Estimated by a model fitted to DFT

- hexagonal WS2(0001) covered by orthorhombic AlInN2(010) [wurtzite (10-10)]: surrogate r²SCAN+rVV10 work per unit area to separate the interface into two free surfaces 0.7 J m⁻²
- rhombohedral Cs2O(0001) covered by hexagonal VB2(10-12): surrogate r²SCAN+rVV10 (remark: this method failed a lab check: work of separation) work per unit area to separate the interface into two free surfaces 0.7 J m⁻²
- cubic GaN(110) covered by cubic Li3Sb(111): surrogate r²SCAN+rVV10 work per unit area to separate the interface into two free surfaces 1.2 J m⁻²
- zinc-blende AlSb(110) covered by fcc Au(110): surrogate r²SCAN+rVV10 (remark: this method failed a lab check: work of separation) work per unit area to separate the interface into two free surfaces 1.6 J m⁻²
- fcc Al(100) covered by hexagonal NbN(10-12): surrogate r²SCAN+rVV10 work per unit area to separate the interface into two free surfaces 3.3 J m⁻²
- tetragonal Cu2CdSnS4(001) covered by fcc Rh(100): surrogate r²SCAN+rVV10 (remark: this method failed a lab check: work of separation) work per unit area to separate the interface into two free surfaces 2.4 J m⁻²
- P6222 NbGe2(10-10) on R-3m KErS2(10-14): surrogate r²SCAN+rVV10 (remark: this method failed a lab check: work of separation) work per unit area to separate the interface into two free surfaces 1.1 J m⁻²
- Fm-3m NbN(100) on I4/mmm Ca4As2O(001): surrogate r²SCAN+rVV10 (remark: this method failed a lab check: work of separation) work per unit area to separate the interface into two free surfaces 1.1 J m⁻²
- cubic CeO2(110) covered by trigonal Co2AlSi2(11-20): surrogate r²SCAN+rVV10 (remark: this method failed a lab check: work of separation) work per unit area to separate the interface into two free surfaces 1.7 J m⁻²
- film of Bi(0001) on scheelite-type CaWO4(001): surrogate r²SCAN+rVV10 (remark: this method failed a lab check: a work of adhesion's change between two substrates) reversible work per unit area to separate the interface into two free surfaces 0.3 J m⁻²
- tetragonal MoSi2(110) covered by orthorhombic Cu3Sn(100): surrogate r²SCAN+rVV10 work per unit area to separate the interface into two free surfaces 2.6 J m⁻²
- Fd-3m HfMo2(100) on Pm-3n V3Si(100): surrogate r²SCAN+rVV10 work per unit area to separate the interface into two free surfaces 5.1 J m⁻²
- α-Pt2Si(112) covered by hexagonal Ti3Se4(10-10): surrogate r²SCAN+rVV10 work per unit area to separate the interface into two free surfaces 1.8 J m⁻²
- P63/mcm Hf5Ge3(0001) on I4/m Ti4O5(101): surrogate r²SCAN+rVV10 work per unit area to separate the interface into two free surfaces 3.4 J m⁻²
- δ-NbN(100) covered by B2 YAg(100): surrogate r²SCAN+rVV10 work per unit area to separate the interface into two free surfaces 2.8 J m⁻²
- film of K(110) on delafossite-type PtCoO2(01−12): surrogate r²SCAN+rVV10 (remark: this method has passed no lab check, and failed one on pairs that react) reversible work per unit area to separate the interface into two free surfaces 1.2 J m⁻²
- Fm-3m TiN(100) on I-42m Ag2BaGeS4(001): surrogate r²SCAN+rVV10 (remark: this method failed a lab check: work of separation) work per unit area to separate the interface into two free surfaces 0.8 J m⁻²
- orthorhombic LaRh(111) covered by trigonal Ta2C(01-11): surrogate r²SCAN+rVV10 work per unit area to separate the interface into two free surfaces 2.9 J m⁻²
- rock-salt TbN(100) covered by cubic TaN(100): surrogate r²SCAN+rVV10 (remark: this method failed a lab check: work of separation) work per unit area to separate the interface into two free surfaces 2.2 J m⁻²
- tetragonal Hf2Si(101) covered by cubic ThN(100): surrogate r²SCAN+rVV10 work per unit area to separate the interface into two free surfaces 2.3 J m⁻²
- orthorhombic BaH2(100) covered by tetragonal MoSi2(101): surrogate r²SCAN+rVV10 (remark: this method failed a lab check: work of separation) work per unit area to separate the interface into two free surfaces 1.5 J m⁻²
- tetragonal PaAs2(001) covered by tetragonal TiAlN2(001) [rock salt (100)]: surrogate r²SCAN+rVV10 work per unit area to separate the interface into two free surfaces 1.6 J m⁻²
- hexagonal VB2(10-12) covered by orthorhombic Ag3Sn(001): surrogate r²SCAN+rVV10 work per unit area to separate the interface into two free surfaces 2.3 J m⁻²
- tetragonal CuBSe2(110) covered by trigonal AgScSe2(10-14): surrogate r²SCAN+rVV10 work per unit area to separate the interface into two free surfaces 0.6 J m⁻²